These calculated values have been blurred a little, so none is exact

| Crystal | Symmetry | System | Functional | Remark | Result |
|---|---|---|---|---|---|
| Co | P63/mmc | Cu migration by the vacancy mechanism, hcp, on Co's site, paired with a vacancy of Co | approximate r2SCAN | - | migration barrier (in all three dimensions) 0.78 eV |
| quartz-type GeO2 | - | vacancy-assisted F on O sites (with V_O) in charge state +3 | approximate HSE06 | The guest and the vacancy have formal charges of one sign, so they may repel, and be kept together only by the definition; In r2SCAN a form with the empty site further from the guest, or the host further rearranged, lies up to 0.2 eV below the lowest compact form | long-range migration barrier (along [0 0 1]) 1.85 eV |
| fcc Pt | - | Au_Pt with a neighbouring V_Pt | approximate r2SCAN | - | rate-limiting migration barrier (in all three dimensions) 1.42 eV |
| Sc2O3 | - | diffusing Br interstitials, q = +1, bixbyite | approximate r2SCAN | - | migration enthalpy (in all three dimensions) 1.93 eV |
| BN | F-43m | Zn migration by the interstitial mechanism, zinc-blende, charge +2 | approximate r2SCAN | - | migration enthalpy (in all three dimensions) 1.56 eV |
| Al2O3 | - | interstitially diffusing N in the -3 charge state, θ-phase | approximate r2SCAN | - | kinetic barrier to long-range diffusion (along [0 1 0]) 1.73 eV |
| ZnSe | F-43m | Ca migration by the interstitial mechanism, zinc-blende, charge +2 | approximate r2SCAN | - | hopping barrier for long-range diffusion (in all three dimensions) 0.93 eV |
| 4H-SiC | - | P on interstitial sites [-1] | approximate r2SCAN | - | kinetic barrier to long-range diffusion (within the (0 0 1) plane) 1.38 eV |
| zirconia | P2<sub>1</sub>/c, monoclinic | diffusion of interstitial vanadium, monoclinic, q = +2, unpaired electrons: 3 | approximate r2SCAN | - | migration energy (E<sub>m</sub>) parallel to [1 0 1] 2.08 eV |